Note: every value here is a machine-learned estimate of the named method's result; none was calculated or measured. Some random noise has been added.

For Si (Fd-3m) containing Re on the Si sublattice and an interstitial Mn atom as nearest neighbours (remark: all defects neutral), we find the ML-HSE06 binding energy to be about 1.65 eV.
For a system consisting of F on the As sublattice next to one Sc atom in place of a host Ga atom in In0.5Ga0.5As, with In and Ga in alternate (001) planes (the real alloy is mostly random) (remark: all defects neutral), the ML-HSE06 binding energy is about 1.2 eV.
Evaluating the work of separation (relaxed, with the impurity staying on whichever surface gives the lower energy) for Ni(001)/Y2SiO5(001) (X2 oxyorthosilicate structure) with Zr impurities at 1.2e15 cm⁻² between film and substrate (remark: not checked against measurements) with ML-r2SCAN gives about 1.8 J/m².
The interstitial-to-cluster binding energy obtained with ML-HSE06 for the complex formed when the Ta_i defect joins a vacancy decorated with two Mg on adjacent substitutional sites in germanium (remark: all defects neutral) is 1.8 eV.
Within the ML-r2SCAN approximation, the interface segregation energy (referenced to the dopant inside the semiconductor, negative if the best interface site attracts it) for the O interstitial at the interface that Si(111) forms with Ca (remark: an idealized interface) takes the value -1.67 eV.
The binding energy (separated minus paired, all defects neutral) that ML-HSE06 assigns to a single Co interstitial immediately neighbouring the Ni_i defect in fluorite CaF2 is 0.55 eV.
ML-r2SCAN | the Y/Si(110) interface with a single Ti interstitial (remark: an idealized interface) | segregation energy (dopant energy at the best interface site minus that inside the semiconductor) | -2.6 eV
For a system consisting of Se on the C sublattice and La on the Si sublattice side by side in 3C-SiC (remark: all defects neutral), the ML-HSE06 binding energy is 2.0 eV.
For reference, the ML-HSE06 neutral-pair binding energy for a defect pair in BAs (F-43m) with one Pt atom in an interstitial position next to substitutional F on the As site is about 4.0 eV.
What does ML-HSE06 give for the total binding energy of a dopant-vacancy complex of composition InSi3V in germanium (remark: all defects neutral)? 1.5 eV.
For reference, the ML-HSE06 neutral-pair binding energy (positive when the pair is more stable than its separate neutral parts) for a single Ru atom replacing Si paired with substitutional Mo on the Si site at nearest-neighbour distance in silicon is 0.9 eV.
The ML-HSE06 value of the pair dissociation energy (energy needed to split the neutral pair into isolated neutral defects) for substitutional Au on the Si site and an interstitial Cr atom side by side in SiGe is 2.14 eV.
The segregation energy (energy change on moving the dopant from inside the semiconductor to its most stable interface site) obtained with ML-r2SCAN for B on a host lattice site at the buried interface of HfGe-covered Si(001) (remark: an idealized interface) is -1.06 eV.
For interstitial Fe and Mg substituting for Zn on neighbouring sites in ZnO, the ML-HSE06 pairing energy (isolated neutral defects minus neutral pair, positive if bound) is 0.7 eV.
According to ML-HSE06, the binding energy (cost of moving the two defects far apart, all species neutral) for one Cd atom in place of a host Si atom and the O-on-Si substitution on neighbouring sites in Si (Fd-3m) equals 2.7 eV.
Density functional theory with ML-r2SCAN+rVV10 puts the relaxed separation work (lower of the values for leaving the impurity on the film or on the substrate) for Ir(001) bonded to lithium metasilicate-type Li2SiO3(100) with 9.4 atoms of O per square nanometre in between (remark: this method failed a lab check: a work of adhesion's change between two substrates) at 0.8 J/m2.
